Estimated by a model fitted to DFT

wurtzite AlN (P63mc), In at a site normally held by Al directly beside Fe at a site normally held by Al; surrogate HSE06; binding energy of the -1 complex 0.03 eV
β-Ga2O3, Ca-on-Ga substitution as a nearest neighbour of the Mo_Ga substitutional defect; ML-estimated HSE06; binding energy (positive if they attract) (between neutral defects) 2.9 eV
ZB InP, Ga_In-H_i pair; ML-estimated HSE06; reaction energy gain for Ga_In(0) + H_i(-1) → Ga_In–H_i(-1) 0.22 eV
orthorhombic Si2N2O, I at a N site next to a P_O substitution; surrogate HSE06; pair binding energy at total charge +3 -0.44 eV
fluorite CeO2, Si_Ce-Na_i pair; estimated HSE06; binding energy of the pair in charge state +1 0.61 eV
rutile TiO2, single Ta atom replacing Ti and S at a site normally held by O on neighbouring sites; ML-HSE06; association energy for S_O(0) + Ta_Ti(0) → S_O–Ta_Ti(0) -0.01 eV
rock-salt MgO, substitutional N on the O site paired with one S atom in place of a host O atom at nearest-neighbour distance; ML-estimated HSE06; binding energy with the Fermi level at the valence band's top 0.58 eV
rhombohedral LaAlO3, C_O-Nb_La pair; surrogate HSE06; binding energy (positive if they attract) (C_O(+2) + Nb_La(+2) → C_O–Nb_La(+4)) 1 eV
monoclinic ZrO2, Si on the Zr site beside Al in place of one Zr atom; estimated HSE06; fixed-charge binding energy (q = +1) 0.81 eV
rutile SnO2, Re on the Sn sublattice and a single Re atom replacing Sn side by side; ML-predicted HSE06; binding energy (positive if they attract) (Re_Sn(+1) + Re_Sn(+1) → Re_Sn–Re_Sn(+2)) 0.15 eV
zinc-blende GaAs, nearest-neighbour pair of Cu at a site normally held by Ga and an interstitial Mn atom; ML-estimated HSE06; binding energy associated with Cu_Ga(-2) + Mn_i(+1) → Cu_Ga–Mn_i(-1) 1.07 eV
wurtzite GaN (P63mc), Hf on Ga's site next to Zr on Ga's site; ML-predicted HSE06; binding energy (Fermi level at the conduction band's bottom) -0.19 eV
HfZrO4 (Pc), Ge_Hf-Ge_Hf pair, an ordered alloy; ML-predicted HSE06; binding energy (positive if they attract) (Ge_Hf(0) + Ge_Hf(+1) → Ge_Hf–Ge_Hf(+1)) 0.48 eV
ZrSiO4 (I41/amd), single Mg atom replacing Zr adjacent to a single Sn atom replacing Zr; ML-HSE06; energy gain upon Mg_Zr(+1) + Sn_Zr(0) → Mg_Zr–Sn_Zr(+1) 0.17 eV
α-quartz SiO2, Na at a Si site beside Hf replacing a Si atom; ML-HSE06; binding energy (positive if they attract) (between neutral defects) 1.21 eV
diamond cubic Si (Fd-3m), Cu interstitial adjacent to one P atom in place of a host Si atom; ML-HSE06; binding energy of the complex formed via P_Si(+1) + Cu_i(+1) → P_Si–Cu_i(+2) -0.46 eV
bixbyite Y2O3, nitrogen at an oxygen site beside nitrogen at an oxygen site; ML-estimated HSE06; energy lowering upon pairing, N_O(-1) + N_O(-1) → N_O–N_O(-2) -0.26 eV
2H-WS2, niobium on the tungsten site beside sodium replacing a tungsten atom; estimated HSE06; association energy for Na_W(-1) + Nb_W(-1) → Na_W–Nb_W(-2) -0.19 eV
wurtzite ZnO (P63mc), one C atom in place of a host O atom directly beside the Zn_i defect; ML-predicted HSE06; complex binding energy, C_O(-1) + Zn_i(+2) + e⁻ → C_O–Zn_i(0) 2.17 eV
zinc-blende GaP, extra Cl atom between lattice sites directly beside one Se atom in place of a host P atom; ML-predicted HSE06; E_B (neutral) 1.67 eV
SiGe, ordered as zinc blende (the real alloy is random), Bi on Ge's site next to a vacancy of Si; ML-predicted HSE06; energy gain upon Bi_Ge(+1) + v_Si(0) → Bi_Ge–v_Si(+1) 0.97 eV
o-HfO2 (Pca21), Ti atom occupying a Hf site next to a Fe atom at an interstitial site; ML-HSE06; binding energy when E_F lies at mid-gap 0.37 eV
wurtzite BeO, S at an O site next to a Li_i interstitial; estimated HSE06; binding energy associated with S_O(+2) + Li_i(+1) → S_O–Li_i(+3) -1.21 eV
Cu2O (Pn-3m), nearest-neighbour configuration of substitutional Mg on the Cu site and substitutional C on the Cu site; ML-estimated HSE06; binding energy (positive if they attract) (Fermi level at mid-gap) 0.55 eV
2H-WSe2 (P63/mmc), La substituting for W as a nearest neighbour of Lu at a site normally held by W; surrogate HSE06; binding energy (positive if they attract) (Fermi level at mid-gap) 0.3 eV
zinc-blende CdTe, Ta occupying one Cd site as a nearest neighbour of the Y-on-Cd substitution; ML-estimated HSE06; binding energy with the Fermi level at mid-gap -0.2 eV
4H-SiC (P63mc), first-neighbour pair formed by the S_C substitutional defect and the Cl-on-C substitution; surrogate HSE06; binding energy for all-neutral constituents 0.72 eV
bixbyite In2O3 (Ia-3), Sb at a site normally held by In in the first coordination shell of substitutional S on the O site; ML-HSE06; neutral-state association energy 0.03 eV
crystalline InGaZnO4, with Ga and Zn ordered in rows, one Sr atom in place of a host Zn atom next to the F interstitial; ML-predicted HSE06; energy gain upon Sr_Zn(0) + F_i(-1) → Sr_Zn–F_i(-1) 0.65 eV
hexagonal La2O3, Sr_La-Na_i pair; ML-predicted HSE06; binding energy of the -2 complex 0.09 eV
argutite (GeO2), extra H atom between lattice sites with C occupying one O site as its nearest neighbour; estimated HSE06; binding energy of the complex formed via C_O(-1) + H_i(+1) → C_O–H_i(0) 1.36 eV
zinc-blende GaSb (F-43m), Mg substituting for Ga next to Sr substituting for Ga; estimated HSE06; binding energy when E_F lies at the conduction band's bottom -0.22 eV